Rough figures, taken from calculations and perturbed at random.

The short answer is that the approximate r2SCAN+rVV10 with HSE06 band edges valence offset (film less substrate) for BAs(111)B/InSe(0001) [P-6m2] is 0.15 eV.
Evaluating the electron barrier from the first layer into the second for the β-Al0.5Ga1.5O3/β-Al1.25Ga0.75O3 interface, (−201) orientation, at the in-plane lattice constant of β-Al0.75Ga1.25O3 with approximate dielectric-dependent hybrid + spin-orbit coupling gives 0.66 eV.
Turning to Cr(i) diffusion in ordered ferroelectric Hf0.5Zr0.5O2 (Pc, No. 7, q = +3, unpaired electrons: 3), the approximate hybrid DFT (HSE06) migration barrier (along [1 0 0]) amounts to 3.79 eV.
The table lists the approximate DFT (r2SCAN) lowest energy found relative to the nearest pair (charge 0, 3.79 Å apart) for a nitrogen–tin defect pair (N(O)–Sn(Ga)) in Ga1 In1 O4 Zn1 (P2/m, No. 10, ordered alloy) as 0.7 eV.
According to approximate DFT (r2SCAN), the free energy of segregation to grain boundaries for S in hcp Co at 700 K equals -0.13 eV.
This section concerns a fluorine–zinc defect pair (F(O)–Zn(Ga)) in monoclinic Ga2O3, whose transition level above valence band (+1/0) in approximate hybrid DFT (HSE06) is about 0.56 eV.
Next is SnO2(100)/SiO2(001) [P41212], where approximate r2SCAN+rVV10 with HSE06 band edges puts the conduction offset (film less substrate) at -4.18 eV.
[approximate hybrid DFT (HSE06)] The transition level below conduction band (+4/+3) for a nitrogen–vacancy defect pair (N(O)–V(Al)) in theta-Al2O3 (remark: N_O–v_Al(+4) may not be converged; N_O–v_Al can rearrange into a lower defect) is 5.81 eV.
The approximate DFT (r2SCAN) prediction for the segregation energy (from the interior of In0.5Ga0.5P) of substitutional Al on the Ga or In site at the In0.5Ga0.5P/GaAs(001) heterointerface (impurity sheet density 0.78×10¹⁴ cm⁻²) is about 0.08 eV.
This section concerns a Mg(0001)/CuAl2(110) stack, whose work of separation in approximate r2SCAN+rVV10 is 1.53 J/m².
In this work, the binding energy (positive if they attract) (between neutral defects) for Sb on Ge's site next to a vacancy of Ge in diamond-cubic Ge (Fd-3m) at the approximate hybrid DFT (HSE06) level is about 1.31 eV.
Note that the approximate r2SCAN+rVV10 with HSE06 band edges valence offset (film less substrate) for R-3c ZnCO3(10-14) on Pnma GeSe(100) is about -3.32 eV.
The approximate HSE06 + spin-orbit coupling segregation energy from the bulk for sample 17 of the junction between amorphous Ti0.50(Si,Ge)0.50 and the underlying Si0.5Ge0.5 with one Sb atom in an interstice of the film (site 3, coordination shell of 4 Ti, 3 Ge and 3 Si) is about -2.0 eV.
